Rough figures, taken from calculations and perturbed at random

According to approximate HSE06, N on O's site next to Si on Hf's site in HfO2 (space group Pca21) has an E_bind (energy released on pairing) for (N_O–Si_Hf)••• formed from N_O••• + Si_Hf× of 2.21 eV. According to approximate HSE06, S on N's site next to Ti on Al's site in wurtzite AlN (space group P63mc) has an E_bind (energy released on pairing) for EF at the VBM of -0.67 eV.